Crystal & Functional & Remark & Density [g/cm³] \\
\hline
amorphous Hf75Ta16La9 oxide & ML-r2SCAN+rVV10 & a learned potential made the glass & 9.0 \\
melt-quenched amorphous Ti$_{0.55}$Al$_{0.31}$Hf$_{0.14}$O$_{1.845}$ & ML-r2SCAN+rVV10 & a learned potential made the glass & 4.7 \\
amorphous Si40Zr32Ti28 oxide & ML-r2SCAN+rVV10 & a learned potential made the glass & 3.7 \\
melt-quenched amorphous Sb$_{0.26}$Te$_{0.27}$Se$_{0.47}$ & ML-r2SCAN+rVV10 & a learned potential made the glass & 5.4 \\
amorphous Si91Ca5P4 oxynitride with 79% N & ML-r2SCAN+rVV10 & a learned potential made the glass & 2.9 \\
melt-quenched amorphous Zr$_{0.43}$Sr$_{0.42}$Si$_{0.15}$O$_{1.58}$ & ML-r2SCAN+rVV10 & a learned potential made the glass & 4.5 \\
melt-quenched amorphous Ag$_{0.05}$Te$_{0.95}$ & ML-r2SCAN+rVV10 & a learned potential made the glass & 6.0 \\
amorphous Si37Al36Ca27 oxynitride with 17% N & ML-r2SCAN+rVV10 & a learned potential made the glass & 2.8 \\
melt-quenched amorphous GePbO$_{x}$N$_{y}$ (Ge:Pb = 76:24, O:N = 70:30) & ML-r2SCAN+rVV10 & a learned potential made the glass & 5.5 \\
amorphous Ta48Ti26Al15Y11 oxide & ML-r2SCAN+rVV10 & a learned potential made the glass & 6.2 \\
a-Fe$_{0.68}$Nb$_{0.15}$Co$_{0.08}$B$_{0.09}$ & ML-r2SCAN & a learned potential made the glass & 7.9 \\
amorphous B28Zr31Sb41 & ML-r2SCAN+rVV10 & a learned potential made the glass & 6.0 \\
melt-quenched amorphous Al$_{0.57}$Ge$_{0.43}$O$_{1.715}$ & ML-r2SCAN+rVV10 & a learned potential made the glass & 3.8 \\
a-Hf$_{0.88}$La$_{0.03}$B$_{0.09}$ & ML-r2SCAN & a learned potential made the glass & 13.0 \\
a-Mo$_{0.45}$Ta$_{0.31}$B$_{0.24}$ & ML-r2SCAN & a learned potential made the glass & 11.8 \\
amorphous Hf63Si30Nb7 oxide & ML-r2SCAN+rVV10 & a learned potential made the glass & 6.8 \\
amorphous Ga61Zn26Zr13 oxide & ML-r2SCAN+rVV10 & a learned potential made the glass & 5.3 \\
amorphous Hf49Ti27Bi24 oxide & ML-r2SCAN+rVV10 & a learned potential made the glass & 8.0 \\
melt-quenched amorphous SiBaBHfO$_{x}$N$_{y}$ (Si:Ba:B:Hf = 52:35:7:6, O:N = 44:56) & ML-r2SCAN+rVV10 & a learned potential made the glass & 4.3 \\
melt-quenched amorphous In$_{0.55}$Si$_{0.24}$Ga$_{0.12}$Zn$_{0.09}$O$_{1.575}$ & ML-r2SCAN+rVV10 & a learned potential made the glass & 5.5 \\
amorphous Ge15Se36Te49 & ML-r2SCAN+rVV10 & a learned potential made the glass & 5.0 \\
melt-quenched amorphous SiMgBaO$_{x}$N$_{y}$ (Si:Mg:Ba = 71:24:5, O:N = 66:34) & ML-r2SCAN+rVV10 & a learned potential made the glass & 3.0 \\
melt-quenched amorphous Al$_{0.52}$La$_{0.48}$O$_{1.5}$ & ML-r2SCAN+rVV10 & a learned potential made the glass & 4.9 \\
amorphous Nb54Ta46 oxide & ML-r2SCAN+rVV10 & a learned potential made the glass & 5.6 \\